Estimates, from a fitted model

ML-estimated dielectric constant:
bismuth yttrium vanadium oxide (Bi0.72Y0.28VO4): 32
I2O7: 7.6
Sm4Ge2S3O7: 16
Na2TiZn2SiO7: 11
barium yttrium gallium oxide (Ba4YGa3O10): 14
Eu3WS6Cl3: 12
SmYSeO2: 16
HfMgO9Si3: 6.8